Properties predicted by machine learning for real and hypothetical materials (not simulated directly):

[ML-r²SCAN] crystalline Ti3HfN4 deposited on amorphous HfSiO4, interfacial oxygen 7 nm⁻² (remark: a learned potential made the glass; this method failed a lab check): EWF = 5.61 eV
[ML-r²SCAN] crystalline Au3Cu deposited on amorphous Al2O3 (remark: a learned potential made the glass; this method failed a lab check): EWF = 5.05 eV
[ML-r²SCAN] TiZn deposited on amorphous Al2O3 (remark: a learned potential made the glass; this method failed a lab check): EWF = 3.85 eV
[ML-r²SCAN] Al3Au on amorphous HfSiO4 (remark: a learned potential made the glass; this method failed a lab check): EWF = 3.91 eV
[ML-r²SCAN] PdPt deposited on amorphous SiO2 (remark: a learned potential made the glass; this method failed a lab check): EWF = 4.87 eV
[ML-r²SCAN] Sn3Ru deposited on amorphous ZrO2, interfacial oxygen 2 nm⁻² (remark: a learned potential made the glass; this method failed a lab check): EWF = 4.46 eV
[ML-r²SCAN] IrHf deposited on amorphous Al2O3 (remark: a learned potential made the glass; this method failed a lab check): EWF = 3.89 eV
[ML-r²SCAN] NiZr deposited on amorphous HfO2 (remark: a learned potential made the glass; this method failed a lab check): EWF = 3.56 eV
[ML-r²SCAN] largely disordered LaW on amorphous Al2O3 (remark: a learned potential made the glass; this method failed a lab check): EWF = 3.20 eV
[ML-r²SCAN] Tc3Ir deposited on amorphous HfSiO4, interfacial oxygen 2 nm⁻² (remark: a learned potential made the glass; this method failed a lab check): EWF = 4.75 eV
[ML-r²SCAN] Cu3Hf deposited on amorphous SiO2 (remark: a learned potential made the glass; this method failed a lab check): EWF = 4.00 eV
[ML-r²SCAN] Cd3Ti on amorphous ZrO2 (remark: a learned potential made the glass; this method failed a lab check): EWF = 3.76 eV